Machine-learning estimates, not calculations

1. film of Zn2SnO4(001) [Imma] [spinel (100)] on RbCaF3(100) [Pm-3m]: ML-estimated r²SCAN+rVV10 work per unit area to separate the interface into two free surfaces 1.3 J m⁻²
2. film of Cu3Au(100) [Pm-3m] on Cs2SnCl6(111) [Fm-3m]: ML-estimated r²SCAN+rVV10 (remark: this method failed a lab check: work of separation) work per unit area to separate the interface into two free surfaces 1.1 J m⁻²
3. film of Pd2Ge(10-10) [P-62m] on W(110) [Pm-3n]: ML-estimated r²SCAN+rVV10 work per unit area to separate the interface into two free surfaces 4.2 J m⁻²
4. film of Co2MnAl(110) [Fm-3m] on BaGeF6(11-20) [R-3m]: ML-estimated r²SCAN+rVV10 (remark: this method failed a lab check: work of separation) work per unit area to separate the interface into two free surfaces 0.6 J m⁻²